Surrogate-model predictions

I4/mmm ZrAl3(001) on I4/mmm Sr3Ti2O7(001) by estimated r2SCAN+rVV10 (remark: this method failed a lab check: work of separation) -> work of separation 2.02 J/m²
Cmcm ScGe(111)/P6$_{3}$/mmc V$_{2}$AlC(0001) by estimated r2SCAN+rVV10 -> work of separation 3.7 J/m²
R-3m Ti$_{5}$Al$_{2}$C$_{3}$(0001)/Pmmn RuB$_{2}$(100) by estimated r2SCAN+rVV10 -> work of separation 4.74 J/m²
Im-3m Mo(110)/Pm-3m Cu$_{3}$Au(100) by estimated r2SCAN+rVV10 -> work of separation 4.54 J/m²
Cmcm HfGe$_{2}$(010)/Imm2 Cu$_{2}$SnTe$_{3}$(101) by estimated r2SCAN+rVV10 -> work of separation 1.4 J/m²
P3$_{1}$21 IrGe$_{4}$(10-11)/Pm-3m LaZn(110) by estimated r2SCAN+rVV10 -> work of separation 2.32 J/m²
Fm-3m Mg$_{2}$Si(111)/R-3 ZnGeO$_{3}$(0001) by estimated r2SCAN+rVV10 -> work of separation 1.53 J/m²
Cmcm NbB(111)/P-6m2 MoP(10-10) by estimated r2SCAN+rVV10 -> work of separation 3.65 J/m²
P6/mmm NbAu$_{2}$(11-20)/F-43m GaP(111)B by estimated r2SCAN+rVV10 (remark: this method failed a lab check: work of separation) -> work of separation 2.29 J/m²
P6$_{3}$/mmc Ru(0001)/R-3m KNdS$_{2}$(10-14) by estimated r2SCAN+rVV10 (remark: this method failed a lab check: work of separation) -> work of separation 1.51 J/m²
Pm-3m HfIr$_{3}$(110)/P4/mcc NbTe$_{4}$(100) by estimated r2SCAN+rVV10 -> work of separation 2.34 J/m²
Fd-3m ZrW$_{2}$(100)/Cmc2$_{1}$ Cs$_{2}$S$_{3}$(010) by estimated r2SCAN+rVV10 (remark: this method failed a lab check: work of separation) -> work of separation 2.57 J/m²
Na(110) on HfSiO4(100) (zircon structure) by estimated r2SCAN+rVV10 (remark: this method failed a lab check: a work of adhesion's change between two substrates) -> work of separation 0.68 J/m²
Fm-3m InTe(100)/Fm-3m RbH(110) by estimated r2SCAN+rVV10 (remark: this method failed a lab check: work of separation) -> work of separation 0.47 J/m²
Pmc2$_{1}$ AlGaN$_{2}$(010) [wurtzite (10-10)]/Pnma Ca$_{2}$Sn(001) by estimated r2SCAN+rVV10 -> work of separation 1.69 J/m²
Pnma NiGe(001) on R-3m Sb2Te3(0001) by estimated r2SCAN+rVV10 (remark: this method failed a lab check: work of separation) -> work of separation 0.64 J/m²
Pm-3m ZrRh3(111) on P6/mmm YSi2(10-10) by estimated r2SCAN+rVV10 -> work of separation 3.85 J/m²
P-3m1 MgBe2N2(0001) on P41212 SiO2(101) by estimated r2SCAN+rVV10 -> work of separation 2.05 J/m²
Fm-3m TbAs(100)/R-3m NaErS$_{2}$(0001) by estimated r2SCAN+rVV10 (remark: this method failed a lab check: work of separation) -> work of separation 0.72 J/m²
Pm-3n Mo$_{3}$Ge(110)/I4$_{1}$md TaAs(001) by estimated r2SCAN+rVV10 -> work of separation 4.98 J/m²
P4/mmm TiAl(001)/C2/m TiO(001) by estimated r2SCAN+rVV10 -> work of separation 3 J/m²
Au(111)/Al-terminated Ti$_{2}$AlC(0001) stack by estimated r2SCAN+rVV10 (remark: this method has passed no lab check, and failed one on pairs that react) -> work of separation 3.05 J/m²
P6/mmm YSi$_{2}$(10-11)/I4/mcm Hf$_{2}$Si(101) by estimated r2SCAN+rVV10 -> work of separation 3.01 J/m²
R-3c LaAlO$_{3}$(01-12)/Fm-3m HoN(100) by estimated r2SCAN+rVV10 -> work of separation 1.07 J/m²
P4/nmm BaZrN$_{2}$(001)/R-3m Ba$_{2}$NF(10-14) by estimated r2SCAN+rVV10 -> work of separation 1.03 J/m²
P-62m TaN(10-10)/P-3m1 Sm$_{2}$O$_{2}$S(0001) by estimated r2SCAN+rVV10 (remark: this method failed a lab check: work of separation) -> work of separation 2.52 J/m²
Pna21 MgGeN2(100) on Fm-3m CaO(100) by estimated r2SCAN+rVV10 -> work of separation 1.24 J/m²
Pm-3m HoRh(100)/I4/mcm CuAl$_{2}$(101) by estimated r2SCAN+rVV10 -> work of separation 4.14 J/m²
Fm-3m TaC(100)/P2$_{1}$3 PtAl(100) by estimated r2SCAN+rVV10 -> work of separation 1.83 J/m²
R-3m Bi$_{3}$Se$_{4}$(0001)/R3m Sb$_{2}$TeSe$_{2}$(0001) by estimated r2SCAN+rVV10 (remark: this method failed a lab check: work of separation) -> work of separation 0.3 J/m²
Fm-3m Ag(111) on I41/a SrWO4(101) by estimated r2SCAN+rVV10 (remark: this method failed a lab check: work of separation) -> work of separation 0.5 J/m²
I4/mmm NbGa$_{3}$(112)/F-43m ZnTe(110) by estimated r2SCAN+rVV10 (remark: this method failed a lab check: work of separation) -> work of separation 0.78 J/m²